Estimates from a network trained on simulations for materials that may not exist.

ML-r2SCAN meta-GGA gives monoclinic Ga2Ge2O7 (No. 10) a vibrational Helmholtz energy A_vib at 298 K of 54 meV/atom.
ML-r²SCAN+U gives monoclinic Cs3Cu2F7 (No. 5) a vibrational Helmholtz energy A_vib at 298 K of -21 meV/atom.
ML-r2SCAN meta-GGA predicts that monoclinic Ni4Ge3Si (No. 11) has a vibrational Helmholtz energy A_vib at 298 K of -3 meV/atom.
ML-r2SCAN meta-GGA predicts that monoclinic LiBeN (No. 14) has a vibrational Helmholtz energy A_vib at 298 K of 91 meV/atom.